{"formula": "ZrSc₅As₅", "sg": "Cm", "xc": "ML-DFT (r2SCAN)", "bulk modulus [GPa]": 93}
{"formula": "Ag₃Sb in contact with SiGe(100)", "xc": "ML-r2SCAN with HSE06 band edges", "remark": "this method failed a lab check", "electron barrier [eV]": 0.8}
{"formula": "Zn3In2Se6", "sg": "R3", "case": "Co on Zn's site, in the growth that favours it most", "xc": "ML-r2SCAN+rVV10 with HSE06 band edges", "remark": "further charges may be stable", "formation energy with Fermi level in mid gap [eV]": 0.1}
{"formula": "Ga₂SiO₅", "sg": "P321", "xc": "ML-DFT (r2SCAN)", "hole mass [m_e]": 8}